Task: estimate the ML-r²SCAN+rVV10 result for amorphous Al-Si-Ta-O (cation ratio Al:Si:Ta = 73:15:12) (remark: a learned potential made the glass).
Answer: per-atom formation energy -3.14 eV per atom